ML-r²SCAN gives the (100) surface of Ba2MgSO6 (space group I4/m) (from the bulk band edges) an ionization energy of 5.86 eV.

ML-r²SCAN gives Al₅V₅Zn₁₀P₈N₁₂ (310) (space group I4̄) (from the bulk band edges) an ionization energy of 5.00 eV.

ML-HSE predicts that MgSiSbP (010) (space group Cc) (from the bulk band edges) has an ionization energy of 5.29 eV.

ML-r²SCAN gives LiY₂CuSe₄ (001) (space group P2/m) (from the bulk band edges) an ionization energy of 5.07 eV.

ML-r²SCAN gives InReS₃ (0001) (space group R3̄) (from the bulk band edges) an ionization energy of 4.67 eV.

ML-r2SCAN+U predicts that ZnNi₂(AsO₄)₂ (010) (space group P2₁/c) (from the bulk band edges) has an ionization energy of 7.89 eV.

ML-r²SCAN gives the (010) surface of BaTiOF4 (space group Pbcm) (from the bulk band edges) an ionization energy of 6.81 eV.

ML-r²SCAN gives Sr₃Si₄As₆ (101̄) (space group P2₁/m) (from the bulk band edges) an ionization energy of 3.34 eV.

ML-r2SCAN+rVV10 predicts that Rb₂LiHoBr₆ (110) (space group Fm3̄m) (from the bulk band edges) (remark: 4f levels left out) has an ionization energy of 7.27 eV.

ML-r2SCAN+U predicts that Sr₅Co₅O₁₄ (100) (space group C2) (from the bulk band edges) has an ionization energy of 4.93 eV.

ML-HSE gives BaHo₄Si₅O₁₇ (101) (space group P2₁/m) (from the bulk band edges) (remark: 4f levels left out) an ionization energy of 7.73 eV.

ML-r²SCAN gives Li₄Sc₃PuS₈ (011̄8) (space group R3̄m) (from the bulk band edges) an ionization energy of 4.56 eV.

ML-r²SCAN gives Ca₂ZrTe₄ (010) (space group Pbam) (from the bulk band edges) an ionization energy of 4.89 eV.

ML-r2SCAN+rVV10 predicts that NdBr₂·6H₂O (101̄3) (space group P321) (from the bulk band edges) (remark: 4f levels left out) has an ionization energy of 6.29 eV.

ML-r2SCAN+rVV10 gives Ba₇CaIn₄Sb₈ (010) (space group P2₁/c) (from the bulk band edges) an ionization energy of 3.36 eV.

ML-HSE gives the (11-22) surface of LiHoCdP2 (space group P-3m1) (from the bulk band edges) (remark: 4f levels left out) an ionization energy of 4.18 eV.

ML-HSE gives the (001) surface of WS2 (space group Pbca) (from the bulk band edges) an ionization energy of 5.62 eV.

ML-r²SCAN gives BiSbO₄ (100) (space group P2₁3) (from the bulk band edges) an ionization energy of 7.09 eV.

ML-r²SCAN gives C₈H₈O (102) (space group I4₁/amd) (from the bulk band edges) an ionization energy of 5.61 eV.

ML-r²SCAN gives RbLi₂B₄H₁₅ (001) (space group P1̄) (from the bulk band edges) an ionization energy of 7.56 eV.

ML-r²SCAN gives KSb₂(PO₄)(SO₄)₂ (011) (space group P1̄) (from the bulk band edges) an ionization energy of 6.98 eV.

ML-r2SCAN+rVV10 predicts that Rb₂CuI₃ (001) (space group Pnma) (from the bulk band edges) has an ionization energy of 4.28 eV.

ML-r2SCAN+rVV10 gives the (13-1) surface of BaLi2SnSe2S2 (space group C2) (from the bulk band edges) an ionization energy of 5.77 eV.

ML-r²SCAN predicts that Y₂Cu₂O₅ (110) (space group Pna2₁) (from the bulk band edges) has an ionization energy of 4.42 eV.

ML-HSE predicts that C₄H₁₄AlN₈O₆ (121) (space group P1̄) (from the bulk band edges) has an ionization energy of 7.28 eV.

ML-HSE gives Zn₃ScN₃ (001) (space group Pnma) (from the bulk band edges) an ionization energy of 4.43 eV.

ML-r²SCAN gives NaLaNb₂O₇ (010) (space group Imma) (from the bulk band edges) an ionization energy of 5.89 eV.

ML-HSE predicts that BeGeN₂ (120) (space group Pna2₁) (from the bulk band edges) has an ionization energy of 6.93 eV.

ML-HSE gives the (110) surface of Ni2TiO4 (space group Fd-3m) (from the bulk band edges) an ionization energy of 7.33 eV.

ML-HSE predicts that Au₂MgSiSe₄ (110) (space group Pmn2₁) (from the bulk band edges) has an ionization energy of 5.68 eV.

ML-HSE predicts that AcCuPtO₃ (010) (space group P2₁2₁2₁) (from the bulk band edges) has an ionization energy of 5.16 eV.

ML-r²SCAN gives AgInW₂O₈ (001) (space group P2/c) (from the bulk band edges) an ionization energy of 6.61 eV.